Pt2In14Al21Ti3 (C2/m, no. 12) by ML-r²SCAN -> electronic DOS at the Fermi energy 0.337 per eV per atom
In2Fr3Br9 (P63/mmc, no. 194) by ML-HSE06 -> α_e 52.4 Å³ per formula unit
YSi2(10-10) (P6/mmm)/SiC2N4(100) (Pn-3m) by ML-r2SCAN+rVV10 -> interface dipole (ID) -1.64 eV
PbSnTl2Ce2Br12 (P-31c, no. 163) by ML-r2SCAN+rVV10 -> splitting of the top two valence bands 0.108 eV
CuZnSi13As10 (C2/m, no. 12) by ML-r²SCAN -> Debye temperature from the mean phonon frequency 466 K
RbH3S2 (Cmc21, no. 36) by ML-HSE06 -> estimated E_g^dir 4.99 eV
Ni2BaS3 (P41212, no. 92), T/K = 300 by ML-r²SCAN -> isochoric heat capacity Cv 1.73 MJ/(m³ K)
RhAuTe4 (P2/m, no. 10) by ML-r2SCAN+rVV10 -> Θ_D 214 K
Pd3Ag2CuS10 (P4mm, no. 99) by ML-r²SCAN -> interband imaginary permittivity ε″ at 5 eV 5.03
La2SrO4 (Cmcm, no. 63) by ML-r²SCAN -> m*_DOS,h 6.3 m0
Al3Pt2RhLa3 (P-62m, no. 189) by ML-r²SCAN -> speed of sound (longitudinal) 4.01 km s⁻¹
MnCaS2 (R3m, no. 160) by ML-r²SCAN -> speed of sound (longitudinal) 5.69 km s⁻¹